Predictions of a model fitted to DFT:

ML-GW (G0W0 from HSE06) gives monoclinic K3Ta2AsS11 (Cc) an estimated band gap of 3.49 eV.
ML-QSGW predicts that AlZn4Ag2BSe8 (P-1) has an estimated band gap of 3.09 eV.
ML-HSE06 gives orthorhombic CsCeMgSe2S (Cmcm) an estimated band gap of 3.15 eV.
ML-HSE06 gives rhombohedral Ba3Bi2RhO9 (R3m) an estimated band gap of 0.17 eV.
ML-G0W0 with spin-orbit coupling gives orthorhombic Ca2TaN3 (Cmc21) an estimated band gap of 4.16 eV.
ML-HSE06 gives triclinic Zr10H9N3O4 (P-1) an estimated band gap of 0.00 eV.
ML-GW (G0W0 from r²SCAN) predicts that rhombohedral AlGeH3CO3 (R-3) has an estimated band gap of 7.57 eV.
ML-HSE06 predicts that triclinic Sb8MoWO24 (P1) has an estimated band gap of 0.93 eV.
ML-DD-r²SCANH gives orthorhombic InTmO3 (Pnma) (remark: 4f levels left out) an estimated band gap of 5.08 eV.
ML-HSE06 gives K2Sc2HfSe6 (C2/m) an estimated band gap of 2.04 eV.
ML-HSE06 gives tetragonal Tm10S19 (P42/n) (remark: 4f levels left out) an estimated band gap of 1.11 eV.
ML-HSE06 gives trigonal InAl7N8 (P3m1) an estimated band gap of 4.39 eV.
ML-HSE06 predicts that Fe2MoO6 (P2/c) has an estimated band gap of 2.84 eV.
ML-HSE06 gives K2CaU2Se6 (C2/m) an estimated band gap of 2.02 eV.
ML-DD-r²SCANH predicts that monoclinic Ce3HfO8 (C2/c) has an estimated band gap of 3.83 eV.
ML-HSE06 gives triclinic C16H20AuN4NaO4S6 (P-1) an estimated band gap of 1.99 eV.
ML-HSE06 gives LaVSe3 (Pnma) an estimated band gap of 0.63 eV.
ML-HSE06 predicts that orthorhombic LiSr7Ge3H3 (Pnma) has an estimated band gap of 1.10 eV.
ML-HSE06 predicts that BaIn2O4 (R-3m) has an estimated band gap of 2.21 eV.
ML-HSE06 gives triclinic B19H14AsOPS (P-1) an estimated band gap of 3.85 eV.
ML-HSE06 predicts that monoclinic BiMnO(PO4) (P21/c) has an estimated band gap of 4.20 eV.
ML-HSE06 predicts that rhombohedral SrRh2Au (R-3m) has an estimated band gap of 0.00 eV.
ML-HSE06 gives tetragonal Na2InGaTe4 (I-4) an estimated band gap of 2.23 eV.
ML-HSE06 gives tetragonal Na9W3SbS16 (P-4) an estimated band gap of 2.55 eV.